Properties predicted by machine learning (not first-principles results)

Within ML-r²SCAN with hybrid band edges, the LaNdO3/4H-SiC interface (remark: a learned potential made the glass; this method failed a lab check; 4f levels left out) is found to have a conduction-edge offset (LaNdO3 minus 4H-SiC) of -0.1 eV.
Within ML-r²SCAN, As4Ba3O21P2Zn3 (No. 14) is found to have a shear modulus of elasticity of 29 GPa.